P4/nmm LaSF(001) on I4/mcm Cr5B3(001) | ML-r²SCAN+rVV10 (remark: this method failed a lab check) | work of separation W_sep: 2.65 J/m²
Ta2VO6 (P42/mnm), Ta and V on each other's sites, charge: 0 | ML-r²SCAN+U | energy required to interchange two atoms on nearby lattice sites: 0.87 eV
amorphous 93.6TeO2–6.4La2O3 (mol%) | ML-r²SCAN+rVV10 (remark: a learned potential made the glass) | modulus of elasticity: 44.5 GPa
a-Si79N7H9O5 (ρ = 2.303 g/cm³) | ML-DFT (r2SCAN) (remark: a learned potential made the glass) | εs: 14.8
Ba2MnSnSe5 (Cmc21) | ML-r²SCAN+rVV10 | ΔEf: -1.43 eV per atom
amorphous B41Li37Si14N8 oxide | ML-DFT (r2SCAN) (remark: a learned potential made the glass) | εs: 5.66
CdxMg1−xSe (x = 0.6875)–AlP1−xSbx (x = 0.875) heterointerface, strained to GaSb (001) | ML-HSE06 with spin–orbit coupling (remark: this method failed a lab check) | valence-band offset (Cd0.6875Mg0.3125Se minus AlP0.125Sb0.875): -1.37 eV
ThHg2Sn (001) surface (P4/mmm, #123) | ML-DFT (r2SCAN) | γ_surf: 0.86 J/m²
Al0.7La0.3O0.91N0.39/4H-SiC heterojunction | ML-r²SCAN with hybrid band edges (remark: a learned potential made the glass; this method failed a lab check) | electron tunneling barrier: 0.56 eV
NaAuSi2 (P-1, #2) | ML-DFT (r2SCAN) | bulk modulus B0: 62 GPa
germanium monosulfide (GeS) (Cmcm, #63) | ML-r²SCAN+rVV10 | ΔEf: -0.23 eV per atom
calcium thioaluminate (CaAl2S4) (Cccm, #66) | ML-DFT (r2SCAN) | average lattice thermal conductivity κL at 300 K without isotope scattering (Boltzmann transport equation, r2SCAN): 3.3 W/m·K
NaAuHfO3 (C2/c, #15) | ML-DFT (r2SCAN) | average linear thermal expansivity at T = 300 K: 7.5 ×10⁻⁶ K⁻¹
rhombohedral SrSn2As2 (0001) contact to cubic MgAl2O4 (110) | ML-r²SCAN+rVV10 with HSE06 band edges (remark: this method failed a lab check) | barrier height ΦBn: 3.00 eV
Li8AmO6 (10-11) surface (R-3, #148) | an ML model of the study of adsorption in HSE06+D4 (starting from r²SCAN+rVV10's structures) | H* adsorption energy ΔE_ads (hybrid DFT, HSE06+D4): -0.47 eV
Zr2Ni3Pd4Se18 (C2/m, #12) | ML-r²SCAN+rVV10 | bulk modulus B0: 44.4 GPa
nickel ultraphosphate (NiP4O11) (P-1, #2) | ML-r²SCAN+U | bulk modulus B0: 40.3 GPa
amorphous 49.7BaO–24.2Ta2O5–26.1ZrO2 (mol%) | ML-DFT (r2SCAN) (remark: a learned potential made the glass) | εs: 15.6
Ba3V4O13 (P-1, #2) | ML-DFT (r2SCAN) | effective mass of holes: 16.6 m0
crystalline HfZrN2 electrode on ZrO2 | ML-DFT (r2SCAN) (remark: a learned potential made the glass) | unrelaxed work of adhesion: 2.41 J/m²
Ti3Mn4Ga (P4/mmm, #123) | ML-DFT-PBEsol | resistivity ρ at 300 K: 44.3 uOhm cm
Bi3TiAs2F7 (P-1, #2) | ML-hybrid DFT (HSE06) | predicted electronic band gap: 0.71 eV
amorphous SiO2/HfO2 with a mixed-oxide dipole layer (50% Lu, 50% Y) | ML-DFT (r2SCAN) (remark: a learned potential made the glass; this method failed a lab check; the HfO2 is largely crystalline) | threshold voltage shift: -0.312 V
single-layer antimonene/Ru (10-10) | ML-r²SCAN+rVV10 with HSE06 band edges (remark: this method failed a lab check) | barrier height ΦBn: 0.96 eV